monolayer PdSe2 on NbSe2 was studied in ML-r²SCAN+rVV10 with HSE06 band edges (remark: this method failed a lab check), where its n-type Schottky barrier height equals 1.7 eV.
Within ML-r²SCAN+rVV10 with HSE06 band edges, WSi$_2$N$_4$ monolayer supported on IrO$_2$ (110) (remark: this method failed a lab check) is found to have an n-type Schottky barrier height of 2.2 eV.
Within ML-r²SCAN+rVV10 with HSE06 band edges, α-In$_2$Se$_3$ monolayer (octahedral In down) supported on PtTe (remark: this method failed a lab check) is found to have an n-type Schottky barrier height of -0.2 eV.
Within ML-r²SCAN+rVV10 with HSE06 band edges, MoSSe monolayer (Se side down) supported on Pb (110) (remark: this method failed a lab check) is found to have an n-type Schottky barrier height of 0.6 eV.
PdS$_2$ monolayer supported on CuZn (110) was studied in ML-r²SCAN+rVV10 with HSE06 band edges (remark: this method failed a lab check), where its n-type Schottky barrier height equals 0.6 eV.
monolayer PbI2 on Ta(110) was studied in ML-r²SCAN+rVV10 with HSE06 band edges (remark: this method failed a lab check), where its n-type Schottky barrier height equals 1.1 eV.
PtSe$_2$ monolayer supported on Sb (01$\bar{1}$2) was studied in ML-r²SCAN+rVV10 with HSE06 band edges (remark: this method failed a lab check), where its n-type Schottky barrier height equals 0.6 eV.
GaS monolayer supported on Re (10$\bar{1}$0) was studied in ML-r²SCAN+rVV10 with HSE06 band edges (remark: this method failed a lab check), where its n-type Schottky barrier height equals 0.9 eV.
monolayer WSSe (Se side down) on Cu(100) was studied in ML-r²SCAN+rVV10 with HSE06 band edges (remark: this method failed a lab check), where its n-type Schottky barrier height equals 0.9 eV.
Within ML-r²SCAN+rVV10 with HSE06 band edges, SnS$_2$ monolayer supported on TaN (100) (remark: this method failed a lab check) is found to have an n-type Schottky barrier height of 0.3 eV.
Within ML-r²SCAN+rVV10 with HSE06 band edges, PtTe$_2$ monolayer supported on Rh (111) (remark: this method failed a lab check) is found to have an n-type Schottky barrier height of 1.1 eV.
Within ML-r²SCAN+rVV10 with HSE06 band edges, monolayer GaS on Pd(110) (remark: this method failed a lab check) is found to have an n-type Schottky barrier height of 1.1 eV.
Within ML-r²SCAN+rVV10 with HSE06 band edges, MoSe$_2$ monolayer supported on RhTe$_2$ (remark: this method failed a lab check) is found to have an n-type Schottky barrier height of 1.0 eV.
monolayer ZrNCl on VN(100) was studied in ML-r²SCAN+rVV10 with HSE06 band edges (remark: this method failed a lab check), where its n-type Schottky barrier height equals 0.1 eV.
ZrSe$_3$ monolayer supported on NiSi$_2$ (110) was studied in ML-r²SCAN+rVV10 with HSE06 band edges (remark: this method failed a lab check), where its n-type Schottky barrier height equals 0.4 eV.
Within ML-r²SCAN+rVV10 with HSE06 band edges, monolayer HfSe2 on TaS2 (remark: this method failed a lab check) is found to have an n-type Schottky barrier height of 1.1 eV.